At the ML-r²SCAN level, a neutral vacancy on the N sublattice in BeGeN2 [Pca21] (N-rich regime) shows a formation energy of 3.87 eV.

At the ML-r²SCAN+U level, a neutral O vacancy in Ag2Mn(CO3)2 [R-3] (O-rich) shows a formation energy of 3.89 eV.

According to ML-r²SCAN, a neutral vacancy on the Si sublattice in Ca2LaNi4Si4 [Immm] (Si-rich regime) has a formation energy of 2.50 eV.

According to ML-r²SCAN+U, a neutral vacancy on the O sublattice in LiO6TaTe [P-31c] (O-rich regime) has a formation energy of 2.44 eV.

At the ML-r²SCAN level, a neutral N vacancy in Ba2CaMnN4 [Pbca] (N-rich) shows a formation energy of 1.34 eV.

According to ML-r²SCAN, a neutral vacancy on the Ir sublattice in Ga3Ir4La2Sc [P-4m2] (Ir-rich regime) has a formation energy of 1.38 eV.

According to ML-r²SCAN, a neutral vacancy on the Hf sublattice in Hf2InS4 [Cmcm] (Hf-rich regime) has a formation energy of 1.55 eV.

According to ML-r²SCAN, a neutral O vacancy in Ba2InSnO6 [Fm-3m] (O-rich) has a formation energy of -0.14 eV.

According to ML-r²SCAN, a neutral Zn vacancy in Fr2MgZn2Si2H10 [C2/c] (Zn-rich) has a formation energy of 0.75 eV.

According to ML-r²SCAN, a neutral vacancy on the S sublattice in AlPd2S4 [P21/m] (S-rich regime) has a formation energy of 1.67 eV.

According to ML-r²SCAN+U, a neutral V vacancy in YLu7V8O32 [P-1] (V-rich) has a formation energy of 12.67 eV.

According to ML-r²SCAN, a neutral vacancy on the Ga sublattice in CoGa3 [C2/m] (Ga-rich regime) has a formation energy of 0.92 eV.

At the ML-r²SCAN+rVV10 level, a neutral vacancy on the Ni sublattice in Ce2NiS4 [P21/m] (Ni-rich regime) shows a formation energy of 0.26 eV.

At the ML-r²SCAN level, a neutral N vacancy in La3NO3 [C2/m] (N-rich) shows a formation energy of 3.48 eV.

According to ML-r²SCAN, a neutral vacancy on the O sublattice in LaO5ScSr2 [Pm] (O-rich regime) has a formation energy of 6.58 eV.

According to ML-r²SCAN, a neutral vacancy on the Pt sublattice in In2Pt9Ti [P4/mmm] (Pt-rich regime) has a formation energy of 1.08 eV.